Machine-learning estimates, not calculations

At the ML-predicted r2SCAN+rVV10 level, Co$_2$B (211) on top of BaAg$_5$ (11$\bar{2}$1) shows a W$_{sep}$ of 2.34 J m⁻². According to ML-predicted r2SCAN+rVV10, TiAl (001) on top of Ru (0001) has a W$_{sep}$ of 5.72 J m⁻². According to ML-predicted r2SCAN+rVV10, HoRh (110) on top of BiInO$_3$ (100) (remark: this method failed a lab check: work of separation) has a W$_{sep}$ of 2.82 J m⁻². At the ML-predicted r2SCAN+rVV10 level, I4/mcm Nb5Ge3(101) on Pm-3m TbHg(110) shows a W$_{sep}$ of 2.73 J m⁻². According to ML-predicted r2SCAN+rVV10, CrSi$_2$ (10$\bar{1}$0) on top of BaS (100) has a W$_{sep}$ of 1.04 J m⁻². According to ML-predicted r2SCAN+rVV10, Ta$_2$Te$_3$ (20$\bar{1}$) on top of Ag$_3$AsS$_4$ (010) (remark: this method failed a lab check: work of separation) has a W$_{sep}$ of 0.29 J m⁻². According to ML-predicted r2SCAN+rVV10, TiSi$_2$ (111) (Fddd) on top of Li$_2$CN$_2$ (100) (remark: this method failed a lab check: work of separation) has a W$_{sep}$ of 0.58 J m⁻². At the ML-predicted r2SCAN+rVV10 level, Ti(0001) on Al-ended V2AlC(0001) (211 MAX structure) (remark: this method has passed no lab check, and failed one on pairs that react) shows a W$_{sep}$ of 4.18 J m⁻². According to ML-predicted r2SCAN+rVV10, V$_2$GaC (10$\bar{1}$0) on top of AuI (001) (remark: this method failed a lab check: work of separation) has a W$_{sep}$ of 0.54 J m⁻². At the ML-predicted r2SCAN+rVV10 level, NbAu$_2$ (11$\bar{2}$0) on top of Ni$_3$N (0001) shows a W$_{sep}$ of 4.2 J m⁻². According to ML-predicted r2SCAN+rVV10, P-6m2 LiPd(0001) on Cmcm NbB(010) has a W$_{sep}$ of 4.09 J m⁻². According to ML-predicted r2SCAN+rVV10, Fm-3m TaC(100) on Cmcm Nb2B3(010) has a W$_{sep}$ of 5.37 J m⁻².